Rough figures, taken from calculations and perturbed at random.

In the case of a Be–H defect pair (Be_B–H_i) in cubic BAs, the complex binding energy for neutral defects (energy cost of separating the pair) from approximate HSE06 is 2.1 eV.
We report the approximate HSE06 complex binding energy for neutral defects (energy cost of separating the pair) for a C–vacancy defect pair (CGa–VN) in GaN (remark: C_Ga–v_N can rearrange into a lower defect) as 2.15 eV.
When a Te–Te defect pair (TeAs–TeAs) in CuAu-type InGaAs2 (ordered alloy phase) is treated with approximate HSE06, the complex binding energy for neutral defects (energy cost of separating the pair) is about 0.1 eV.
The complex binding energy for neutral defects (energy cost of separating the pair) obtained with approximate HSE06 for Ca on Hf's site next to Y on Hf's site in monoclinic HfO2 (P21/c) (remark: the host may rearrange around Ca_Hf–Y_Hf(0); the host may rearrange around Ca_Hf(0)) is about 0.9 eV.
Within approximate HSE06, the complex binding energy for neutral defects (energy cost of separating the pair) for C on Si's site next to Ga on Si's site in 4H-SiC (P63mc) comes to about 0.05 eV.
In approximate HSE06, the complex binding energy for neutral defects (energy cost of separating the pair) associated with a Bi–Zn defect pair (BiSi–ZnSi) in Si is about 1.71 eV.
Going by approximate HSE06, the complex binding energy for neutral defects (energy cost of separating the pair) for a Mg–Na defect pair (MgCu–NaCu) in cuprite (Cu2O) (remark: the host may rearrange around Mg_Cu–Na_Cu(0)) should be 0.37 eV.
For the complex binding energy for neutral defects (energy cost of separating the pair) of a C–vacancy defect pair (CGa–VN) in GaN (remark: C_Ga–v_N can rearrange into a lower defect), approximate HSE06 yields 2.0 eV.
Applied to a F–vacancy defect pair (FO–VO) in hexagonal GeO2, approximate HSE06 gives the complex binding energy for neutral defects (energy cost of separating the pair) as 0.94 eV.
Here the complex binding energy for neutral defects (energy cost of separating the pair) for a S–Ti defect pair (SO–TiGa) in β-Ga2O3 is given by approximate HSE06 as about 0.15 eV.
At the approximate HSE06 level, the complex binding energy for neutral defects (energy cost of separating the pair) for a Mg–Ta defect pair (MgZr–TaZr) in baddeleyite (ZrO2) is 3.4 eV.
The approximate HSE06 number for the complex binding energy for neutral defects (energy cost of separating the pair) of Cd on Ga's site next to S on P's site in zinc-blende GaP (F-43m) is 2.6 eV.
This section concerns O on N's site next to interstitial H in beta-Si3N4 (P63/m) (remark: the host may rearrange around O_N–H_i(0); the host may rearrange around O_N(0)), whose complex binding energy for neutral defects (energy cost of separating the pair) in approximate HSE06 is 3.6 eV.
Applied to a C–C defect pair (CS–CS) in molybdenite (MoS2) (#194), approximate HSE06 gives the complex binding energy for neutral defects (energy cost of separating the pair) as about 0.94 eV.
In this work, the complex binding energy for neutral defects (energy cost of separating the pair) for a C–O defect pair (CSi–OC) in 3C-SiC at the approximate HSE06 level is 2.17 eV.
According to approximate HSE06, the complex binding energy for neutral defects (energy cost of separating the pair) for F on O's site next to Mg on Al's site in rhombohedral LaAlO3 (R-3c) equals 4.94 eV.
System: a vacancy–vacancy defect pair (VO–VO) in hexagonal La2O3; functional: approximate HSE06; complex binding energy for neutral defects (energy cost of separating the pair): about -0.5 eV.
The approximate HSE06 prediction for the complex binding energy for neutral defects (energy cost of separating the pair) of a C–H defect pair (C_As–H_i) in cubic BAs (#216) is 2.5 eV.
